ML estimates for real and hypothetical materials (not calculations):

## Cs2CeSe3 in No. 12
ML-r²SCAN + SOC results
spin-splitting coefficient α for conduction electrons: 0.000 eV Å

## K2HgZn2Se4 in No. 12
ML-r²SCAN + SOC results
spin-splitting coefficient α for conduction electrons: 0.000 eV Å

## NaZn4Ge5O14(OH) in No. 2
ML-r²SCAN + SOC results
spin-splitting coefficient α for conduction electrons: 0.000 eV Å

## Li2MgW2O8 in P-1
ML-r²SCAN + SOC results
spin-splitting coefficient α for conduction electrons: 0.000 eV Å

## C6H12I4Tl2N4 in No. 70
ML-r²SCAN + SOC results
spin-splitting coefficient α for conduction electrons: 0.000 eV Å

## BiSbF6 in P-1
ML-r²SCAN + SOC results
spin-splitting coefficient α for conduction electrons: 0.000 eV Å

## LiZn9InS3O20 in P-1
ML-r²SCAN + SOC results
spin-splitting coefficient α for conduction electrons: 0.000 eV Å

## C16H10O2S in No. 2
ML-r²SCAN + SOC results
spin-splitting coefficient α for conduction electrons: 0.000 eV Å

## C6H16Br2GeP2 in No. 15
ML-r²SCAN + SOC results
spin-splitting coefficient α for conduction electrons: 0.000 eV Å

## C8H14Cl2Cu2P4S2 in No. 14
ML-r²SCAN + SOC results
spin-splitting coefficient α for conduction electrons: 0.000 eV Å

## RbH2SeI in No. 51
ML-r²SCAN + SOC results
spin-splitting coefficient α for conduction electrons: 0.000 eV Å

## CaBiBO4 in No. 11
ML-r²SCAN + SOC results
spin-splitting coefficient α for conduction electrons: 0.000 eV Å

## LaCe3O4Br4 in Amm2
ML-r²SCAN + SOC results
spin-splitting coefficient α for conduction electrons: 0.103 eV Å

## Ra5Bi2O8 in No. 139
ML-r²SCAN + SOC results
spin-splitting coefficient α for conduction electrons: 0.000 eV Å

## Sr4MgTe5 in No. 79
ML-r²SCAN + SOC results
spin-splitting coefficient α for conduction electrons: 0.079 eV Å

## Ba3GdScS6 in R-3c
ML-r²SCAN + SOC results
spin-splitting coefficient α for conduction electrons: 0.000 eV Å

## CsLiOsO4 in No. 82
ML-r²SCAN + SOC results
spin-splitting coefficient α for conduction electrons: 0.194 eV Å

## CaBiSe2F in No. 129
ML-r²SCAN + SOC results
spin-splitting coefficient α for conduction electrons: 0.000 eV Å

## HfAg4Te2SeO11 in No. 147
ML-r²SCAN + SOC results
spin-splitting coefficient α for conduction electrons: 0.000 eV Å

## La3SbAs4Se12 in No. 146
ML-r²SCAN + SOC results
spin-splitting coefficient α for conduction electrons: 0.209 eV Å

## Ho2MgH8 in No. 71
ML-r²SCAN + SOC results
spin-splitting coefficient α for conduction electrons: 0.000 eV Å

## Li2Mg3Cl8 in C2/m
ML-r²SCAN + SOC results
spin-splitting coefficient α for conduction electrons: 0.000 eV Å

## C14H10CuN2O11Sr in No. 2
ML-r²SCAN + SOC results
spin-splitting coefficient α for conduction electrons: 0.000 eV Å

## Ca(SH)2 in No. 164
ML-r²SCAN + SOC results
spin-splitting coefficient α for conduction electrons: 0.000 eV Å